Approximate values: calculated results with some random noise added.

The value we adopt for the approximate HSE06 E_seg (relative to bulk AlAs) of manganese substituted for aluminum or gallium at the interface between AlAs and the GaAs(001) substrate (impurity sheet density 1.56×10¹⁴ cm⁻²) is about -0.2 eV.
The approximate r²SCAN prediction for the E_seg (relative to bulk In0.5Al0.5P) of substitutional Ge on the Al, Ga or In site at the In0.5Al0.5P/In0.5Ga0.5P(001) heterointerface (impurity sheet density 0.78×10¹⁴ cm⁻²) is 0.02 eV.
This section concerns iron substituted for aluminum or gallium at the interface between AlAs and the GaAs(001) substrate (impurity sheet density 1.56×10¹⁴ cm⁻²), whose E_seg (relative to bulk AlAs) in approximate r²SCAN is -0.02 eV.
System: interstitial F at the Ge/Si(110) interface (impurity sheet density 1.59×10¹⁴ cm⁻²); functional: approximate HSE06; dopant segregation energy (interface minus Si bulk): about 0.0 eV.
In the case of AlAs on GaAs(001) with F incorporated interstitially at the interface (impurity sheet density 0.78×10¹⁴ cm⁻²), the E_seg (relative to bulk GaAs) from approximate r²SCAN is -0.8 eV.
For Br as an interstitial at the interface of Si0.5Ge0.5 on Si(111) (0.65×10¹⁴ per cm²) (remark: another sort of site lies lower; the alloy is an ordered stand-in), we find the approximate r²SCAN dopant segregation energy (interface minus Si bulk) to be about -0.30 eV.
